Rough figures, taken from calculations and perturbed at random

crystal  space group  case  theory  remark  result
monoclinic HfO2  P21/c  Si on Hf's site next to a vacancy of O  approximate HSE06  -  transition level for 0/-1 relative to the VBM 4.38 eV
wurtzite GaN  -  Be_Ga-Mn_Ga complex  approximate HSE06  -  ε(+1/0) − E_V 1.1 eV
4H-SiC  -  Mg_Si-C_i pair  approximate HSE06  Mg_Si–C_i(+2) can rearrange into a lower defect; Mg_Si–C_i can rearrange into a lower defect  binding energy with the Fermi level at the valence band's top 2.25 eV
α-Al2O3  R-3c  nearest-neighbor pair of nitrogen substituting for oxygen and carbon in place of one oxygen atom  approximate HSE06  -  0/-1 level, VBM-referenced 4.06 eV